Zn<sub>4</sub>WGe<sub>3</sub> (I4/mcm) by ML-r2SCAN => plasma frequency 3.08 eV
In<sub>3</sub>TaSe<sub>4</sub> (P4<sub>2</sub>/mmc) by ML-r2SCAN (remark: without LO-TO splitting) => top optical phonon 275 cm⁻¹
SrAg2TiS4 (I-42m) by ML-HSE06+D3 => predicted band gap 1.51 eV
WNi8Ir2 (I4) by ML-r2SCAN (remark: without LO-TO splitting) => top optical phonon 295 cm⁻¹
Ca<sub>2</sub>Nb<sub>3</sub>FeSb<sub>2</sub>O<sub>14</sub> (P4/nmm), V<sub>O</sub> defect by ML-DD-RSH-CAM (remark: further charges may be stable) => transition level above valence band (+1/0) 2.94 eV
Sb(0001) on Hf-ended SrHfO3(101) (orthorhombic perovskite structure) by ML-r²SCAN+rVV10 (remark: this method failed a lab check) => work of separation 0.44 J/m²
Sc<sub>3</sub>Rh<sub>5</sub>(100) slab (Cmmm) by ML-PBEsol => work function 4.09 eV
ZnZrN<sub>2</sub> (P3m1), C<sub>N</sub> defect by ML-HSE06 (remark: further charges may be stable) => transition level above valence band (0/-1) 0.58 eV
SiAsTe<sub>3</sub> (R-3), Sb<sub>Te</sub> defect by ML-r²SCAN+rVV10 with HSE06 band edges (remark: further charges may be stable) => transition level above valence band (0/-1) 0.02 eV
Fm-3m NdTe(100) on Fm-3m KBr(100) by ML-r²SCAN+rVV10 with HSE06 band edges (remark: this method failed a lab check; 4f levels left out) => electron barrier 0.91 eV
NaAcCr<sub>2</sub>O<sub>8</sub> (I-4m2) by ML-HSE06 => electronic permittivity 3.22
CsTiI<sub>3</sub> (C2/m) by ML-r²SCAN+U+rVV10 => hole mass 9.2 m_e
bilayer LaAgP2Se6 by ML-r²SCAN+rVV10 (remark: this method failed a lab check) => work of separation 0.261 J/m²
SiS<sub>2</sub> (P2<sub>1</sub>/c), V<sub>Si</sub> defect by ML-r²SCAN with HSE06 band edges (remark: further charges may be stable) => transition level above valence band (+1/0) 1.00 eV
amorphous Ge55Ga17Ag6Se22 by ML-r²SCAN with HSE06's shift (remark: a learned potential made the glass; this method failed a lab check) => predicted Tauc gap 0.43 eV
La<sub>2</sub>Au<sub>3</sub>Sn<sub>6</sub> (I4/m) by ML-r2SCAN => bulk modulus 71 GPa
Ba<sub>2</sub>BiSbS<sub>5</sub> (Cmc2<sub>1</sub>) by ML-r²SCAN+rVV10 => mean electron mass 0.35 electron masses
Ba<sub>2</sub>Cu<sub>4</sub>AlGe<sub>3</sub> (P-4m2) by ML-r2SCAN => shear modulus 35.9 GPa
HfO<sub>2</sub> (P3<sub>1</sub>21), Al<sub>Hf</sub> defect by ML-HSE06 (remark: further charges may be stable) => transition level above valence band (+1/0) 0.77 eV
SrTi2Ag4PbSe8 (P31) by ML-r2SCAN (remark: without LO-TO splitting) => top optical phonon 313 cm⁻¹
Li<sub>5</sub>W<sub>3</sub>O<sub>11</sub>(OH) (R-3c) by ML-r2SCAN => bulk modulus 39.6 GPa
Ca<sub>2</sub>NiSn (R3m) by ML-r²SCAN+rVV10 => shear modulus 13.4 GPa
a-Zr<sub>0.6</sub>Ga<sub>0.4</sub>O<sub>1.31</sub>N<sub>0.33</sub> on a Si substrate by ML-r²SCAN with hybrid band edges (remark: a learned potential made the glass; this method failed a lab check) => electron barrier 0.78 eV
Cd<sub>2</sub>ZnS<sub>3</sub> (Cmc2<sub>1</sub>) by ML-evGW0 => predicted band gap 2.94 eV
CH<sub>4</sub>N<sub>3</sub>Rb (Pnma) by ML-r²SCAN and r²SCAN+rVV10 => static permittivity 6.30
Ba<sub>3</sub>(UO<sub>2</sub>)<sub>2</sub>(V<sub>2</sub>O<sub>7</sub>)(VO<sub>4</sub>)<sub>2</sub> (Amm2) by ML-r2SCAN => energy of formation -3.04 eV per atom
SrTm<sub>2</sub>Se<sub>4</sub>(001) slab (Pnma) by ML-r2SCAN (remark: 4f levels left out) => ionization potential 5.84 eV
CdPd<sub>4</sub>Pt<sub>7</sub>Au<sub>4</sub> (Cmcm) by ML-r2SCAN => shear modulus 45.9 GPa
LuScBe2Al2SeO7 (P212121) by ML-HSE06 => electronic permittivity 3.92
CsOs(PO4)2 (P-3), (2-1-11) surface by ML-r2SCAN => ionization potential 6.51 eV
Zr (P6/mmm), Sr in dilute solid solution by ML-r2SCAN => heat of solution from its element 1.88 eV
amorphous B53Si47 oxynitride with 28% N by ML-r²SCAN+rVV10 (remark: a learned potential made the glass) => Young's modulus 69 GPa